crystal; space group; functional; average plasma frequency ω_p [eV]
Y2RuRhZn; Cccm; ML-r2SCAN, from the Fermi surface; 3.54